# ML estimates for materials that may not exist

ML-DFT (r2SCAN) run on CuPd3Zr2 (space group P-3m1) finished: wavelength of the dip in R(λ) = 531 nm
ML-DFT (r2SCAN) run on RhFeAl intermetallic (space group Pnma, #62) finished: maximum plasma energy ħω_p = 4.89 eV
ML-r2SCAN+rVV10 run on NiPS3 (space group C2/m, #12), at 300 kelvin finished: κ_lat = 11.3 W/(m·K)
ML-r2SCAN + spin-orbit coupling run on ordered Mg0.5Cd0.5Al2S4 (space group Aem2, #39) finished: valence-band spin splitting = 0.04 meV